Machine-learning estimates, not calculations

A nearest-neighbor pair of a fluorine interstitial and substitutional antimony on the silicon sublattice in α-quartz SiO2 was studied in ML-estimated HSE06, where its neutral complex dissociation energy equals 4.85 eV.
Within surrogate HSE06, N at a site normally held by O as a nearest neighbour of the S-on-O substitution in MgO (space group Fm-3m) is found to have a binding energy of the pair in charge state +3 of 1.55 eV.
Within surrogate HSE06, Ta on Ga's site next to W on In's site in CuAu-type InGaAs2 (an ordered alloy) (remark: shallow levels aren't counted) is found to have a transition level above valence band (+2/+1) of 0.38 eV.
Within ML-estimated HSE06, the Ti_Y substitutional defect and an interstitial O atom side by side in cubic Y2O3 (space group Ia-3) is found to have a binding energy (positive if they attract) (between neutral defects) of 1.99 eV.
Ge on W's site next to N on S's site in 2H-WS2 (space group P63/mmc) was studied in ML-estimated HSE06 (remark: shallow levels aren't counted), where its position of the 0/-1 level above the VBM equals 0.17 eV.
Within ML-estimated HSE06, a Ca atom occupying an Al site paired with Ga substituting for O in α-Al2O3 (remark: shallow levels aren't counted) is found to have a transition level above valence band (-2/-3) of 6.78 eV.
Within surrogate HSE06, interstitially diffusing Zr [+2] in GaN (space group P63mc) (wurtzite) is found to have an energy barrier for diffusion (excluding formation) of 1.86 eV.
Within ML-HSE06, Al on Si's site next to Al on Si's site in 4H-SiC is found to have a binding energy (Fermi level at the valence band's top) of 0.23 eV.
Within ML-predicted r2SCAN, the Au interstitial [+1] in AlAs (zinc-blende) is found to have an activation energy for migration of 0.43 eV.
Within ML-predicted HSE06, Ca on the In site paired with S in place of one O atom in bixbyite In2O3 (remark: shallow levels aren't counted) is found to have a (+5/+3) level measured from the valence band maximum of 1.11 eV.
Na on Zn's site next to interstitial K in InGaZnO4 (space group P2/m) (an ordered alloy) was studied in surrogate HSE06, where its binding energy (positive if they attract) (Na_Zn(-1) + K_i(+1) → Na_Zn–K_i(0)) equals 0.54 eV.
Re on Hf's site next to Te on O's site in polar orthorhombic HfO2 was studied in ML-estimated HSE06, where its binding energy (positive if they attract) (Re_Hf(-2) + Te_O(0) → Re_Hf–Te_O(-2)) equals 1.42 eV.